Values estimated by a neural network for known or invented materials (not simulated directly):

Calculations on HgZn2O3 (space group Cc) with ML-HSE yield an E_form of -1.0 eV per atom.

Calculations on Rb2V4Sn5O19 (space group P312) with ML-r2SCAN+rVV10 yield an E_form of -2.2 eV per atom.

With ML-r²SCAN, we obtain for Ti3Te2Se2 (space group C2/m) an E_form of -1.1 eV per atom.

With ML-r²SCAN, we obtain for intermetallic Zr4Al (space group P-3m1) an E_form of -0.2 eV per atom.